crystal; symmetry; method; hyperbolic bandwidth [eV]
CeHoPu8Co6; I4mm; ML-r²SCAN; 0.000
Ca3Sc3Al2Ag8Pd; Cm; ML-r²SCAN; 0.000
Sr2Pd4NiSn3; P-4m2; ML-r²SCAN; 0.000
HfTa2B2; Immm; ML-r²SCAN; 0.000
BaIn2Bi; Cmcm; ML-r²SCAN; 0.000
LaSnPd6; P4/mmm; ML-r²SCAN; 0.000
Ca2NiPtZn; P2_1/m; ML-r²SCAN; 0.000
CaTaPt8Ga2; P6/mmm; ML-r²SCAN; 0.000